crystal & symmetry & theory & remark & result \\
\hline
YIrGe & I4/mmm & ML-r2SCAN & - & estimated band gap 0.0 eV \\
amorphous hafnium calcium silicon oxynitride (Hf$_{0.61}$Ca$_{0.25}$Si$_{0.14}$O$_{1.339}$N$_{0.274}$) & - & ML-r2SCAN+rVV10 & a learned potential made the glass & density 7.1 g/cm³ \\